Machine-learning estimates (not calculations).

Crystal  Space group  Case  Theory  Remark  Result
Zr3Cr2N6  R-3m  (10-14) surface  ML-DFT (r2SCAN)  -  work function 3.36 eV
TlAgAl2Te4  I-4  (110) surface  ML-r2SCAN+rVV10  -  surface energy 0.39 J/m²
HfSb  P63/mmc, No. 194  (10-10) surface  ML-DFT (r2SCAN)  -  work function 4.34 eV
YNdO3  P63cm, No. 185  (21-30) surface  ML-r2SCAN+rVV10  -  surface energy 1.27 J/m²
MnFe2Co2  R-3m  Co and Mn on each other's sites, charge: 0  ML-DFT (r2SCAN)  -  energy to exchange two nearby atoms -0.03 eV
MgSe/In0.0625Al0.3125Ga0.625P on MgS(001)  -  -  ML-HSE06 + spin-orbit coupling  this method failed a lab check  electron barrier from the first layer into the second -0.24 eV
glassy Al0.54Hf0.37Y0.05Sr0.04O1.665  -  -  ML-DFT (r2SCAN)  a learned potential made the glass  static dielectric constant 13.1
Ti2ScN3  Immm, No. 71  (011) surface  ML-DFT (r2SCAN)  -  surface energy 2.37 J/m²
Sn2BeN2  P63/mmc, No. 194  (30-31) surface  ML-r2SCAN+rVV10  -  surface energy 0.62 J/m²
PdNiLa2  Cmcm, No. 63  -  ML-DFT (r2SCAN)  -  bulk modulus 64 GPa
Zn4Mn5Zr  P4/mmm, No. 123  -  ML-DFT (r2SCAN)  -  shear modulus 48.1 GPa
Ca2Mn6As  R-3m  -  ML-DFT (r2SCAN)  -  formation energy -0.18 eV per atom